ML estimates

crystal & symmetry & system & theory & formation energy [eV] \\
\hline
Dy2Pd2In & P4/mbm & neutral Pd vacancy, Pd-rich & ML-r²SCAN & 1.8 \\
FeRh2 & Pmna & neutral Rh vacancy, Rh-rich & ML-r²SCAN & 1.7 \\
NiNb$_{2}$N$_{4}$ & P$\bar{1}$ & neutral N-site vacancy, N-rich & ML-r²SCAN+rVV10 & 1.1 \\
KAlTe$_{2}$ & Fdd2 & neutral Te-site vacancy, Te-rich & ML-r²SCAN & 2.6 \\
Sc$_{4}$Pd$_{3}$In & R$\bar{3}$m & neutral Sc-site vacancy, Sc-rich & ML-r²SCAN & 1.7 \\
Zr$_{2}$WRe$_{3}$ & R$\bar{3}$m & neutral Zr-site vacancy, Zr-rich & ML-PBEsol & 4.9 \\
SbBiTe$_{3}$ & R$\bar{3}$ & neutral Te-site vacancy, Te-rich & ML-r²SCAN & 1.6 \\
SrB$_{3}$C & P$\bar{3}$m1 & neutral C-site vacancy, C-rich & ML-r²SCAN & 2.5 \\
ordered Hg$_{0.75}$Zn$_{0.25}$Te & P1 & neutral Zn-site vacancy, Zn-rich & ML-r²SCAN+rVV10 & 1.8 \\
La$_{2}$Ti$_{4}$O$_{11}$ & P31c & neutral La-site vacancy, La-rich & ML-r²SCAN & 13.1 \\
SrB6 & Pm-3m & neutral Sr vacancy, Sr-rich & ML-r²SCAN & 5.5 \\
elemental silicon (Si) & Fd$\bar{3}$m & neutral lattice vacancy, Si-rich & ML-r²SCAN & 4.0 \\
ordered In$_{0.25}$Ga$_{0.75}$Se & P3m1 & neutral Se-site vacancy, Se-rich & ML-r²SCAN+rVV10 & 2.5 \\
Ta$_{2}$NiSi & Amm2 & neutral Ni-site vacancy, Ni-rich & ML-r²SCAN & 2.0 \\
Li$_{2}$InAlTe$_{4}$ & I$\bar{4}$ & neutral Al-site vacancy, Al-rich & ML-r²SCAN+rVV10 & 3.8 \\
Ca$_{3}$CdSe$_{4}$ & P$\bar{4}$3m & neutral Se-site vacancy, Se-rich & ML-r²SCAN+rVV10 & 3.8 \\
LaRh$_{5}$ & P6/mmm & neutral Rh-site vacancy, Rh-rich & ML-r²SCAN & 0.9 \\
SrCaMn$_{14}$O$_{24}$ & Pmn2$_{1}$ & neutral O-site vacancy, O-rich & ML-r²SCAN+U & 2.4 \\
SrPd$_{3}$Te & I4mm & neutral Sr-site vacancy, Sr-rich & ML-r²SCAN & 3.8 \\
Rh$_{2}$IrTe$_{6}$ & C2/m & neutral Ir-site vacancy, Ir-rich & ML-r²SCAN & 1.9 \\
Pd3P & Pnma & neutral Pd vacancy, Pd-rich & ML-r²SCAN & 1.0 \\
HfSe$_{2}$S & P2$_{1}$/m & neutral Se-site vacancy, Se-rich & ML-r²SCAN & 0.3 \\
CeFe2B6 & Immm & neutral Ce vacancy, Ce-rich & ML-r²SCAN & 3.9 \\
Ta$_{2}$VFe$_{3}$Pd$_{16}$Rh$_{4}$ & P4/mmm & neutral Rh-site vacancy, Rh-rich & ML-r²SCAN & 1.5 \\
SrPr$_{3}$CoTi$_{3}$O$_{12}$ & P1 & neutral O-site vacancy, O-rich & ML-r²SCAN & 5.8 \\
diindium trisulfide (In$_{2}$S$_{3}$) & Pbcn & neutral S-site vacancy, S-rich & ML-r²SCAN & 2.1 \\
AgAl$_{3}$Sb$_{2}$Te$_{2}$ & P$\bar{4}$m2 & neutral Ag-site vacancy, Ag-rich & ML-r²SCAN+rVV10 & 0.3 \\
lanthanum zirconium oxide (La$_{2}$Zr$_{2}$O$_{7}$) & Imm2 & neutral O-site vacancy, O-rich & ML-r²SCAN & 6.2 \\
nickel(II) molybdate (NiMoO$_{4}$) & P2/c & neutral O-site vacancy, O-rich & ML-r²SCAN+U & 4.2 \\
La$_{2}$GaSe & Cmcm & neutral La-site vacancy, La-rich & ML-r²SCAN & 2.4 \\
Ti$_{5}$ZrN$_{6}$ & C2/m & neutral N-site vacancy, N-rich & ML-r²SCAN & 3.1 \\
LaPdO4 & P21/c & neutral O vacancy, O-rich & ML-r²SCAN & 0.5 \\